Crystal	Space group	System	Functional	Remark	Donor level (+1/0) above Ev [eV]
Ag2O	Pn-3m	Sr on Ag's site	ML-HSE	further charges may be stable	0.99
NaSH·H2O	C2/m	I on O's site	ML-r²SCAN with HSE06 band edges	further charges may be stable	2.68
ZrAuIn	F-43m	V_In center	ML-r²SCAN with HSE06 band edges	further charges may be stable	0.35
YScNi2Bi2	Pm	Y_Ni center	ML-r²SCAN+rVV10 with HSE06 band edges	further charges may be stable	0.16